Surrogate-model predictions

With estimated HSE06, we obtain for a complex of germanium replacing a tin atom and an extra, interstitial hydrogen atom in alpha-SnO a neutral complex dissociation energy of 0.2 eV. With ML-estimated HSE06, we obtain for Mg on Zr's site next to W on Zr's site in monoclinic ZrO2 a binding energy of the pair in charge state 0 of 1.09 eV. With estimated HSE06, we obtain for a single Sn atom replacing Al in the first coordination shell of La at a site normally held by Al in α-Al2O3 a complex binding energy with E_F at the valence band's top of -0.4 eV. With ML-predicted HSE06, we obtain for C_P with a neighbouring V_P with charge 0 in zinc-blende InP a migration enthalpy of 2.3 eV. With ML-HSE06, we obtain for a single C interstitial with an extra Cu atom between lattice sites as its nearest neighbour in alpha-quartz SiO2 (P3221) a stabilization energy of the pair in C_i(-2) + Cu_i(-1) → C_i–Cu_i(-3) of 0.23 eV. With estimated HSE06, we obtain for a N atom occupying a Si site paired with a C atom at an interstitial site in zinc-blende SiGe (F-43m) (an ordered alloy) (remark: shallow levels aren't counted) a ε(+1/0) referenced to the valence band edge of 0.22 eV. With ML-r2SCAN, we obtain for the 0 state of As-site S with an adjacent As vacancy in GaAs (F-43m) (zinc-blende) a long-range migration barrier of 2.54 eV. Calculations on the As_Si substitutional defect immediately neighbouring the Cr_i defect in 4H-SiC with ML-estimated HSE06 (remark: shallow levels aren't counted) yield a +3/+2 level below the conduction band minimum of 2.76 eV. With ML-predicted HSE06, we obtain for Se on O's site next to Si on Ce's site in ceria (CeO2) (Fm-3m) (remark: shallow levels aren't counted) a E_C − ε(+2/0) of 1.94 eV. Calculations on substitutional Pt on the Si sublattice next to a Mn atom at an interstitial site in c-Si with ML-estimated HSE06 yield a charge-neutral pair binding energy of 1.57 eV. With ML-predicted HSE06, we obtain for the O-on-N substitution directly beside Fe at an interstitial site in orthorhombic Si2N2O a binding energy with pair and constituents neutral of 1.29 eV. With estimated HSE06, we obtain for Ga on Zn's site next to Ge on Zn's site in wurtzite ZnO a binding energy associated with Ga_Zn(+1) + Ge_Zn(+1) → Ga_Zn–Ge_Zn(+2) of -0.53 eV.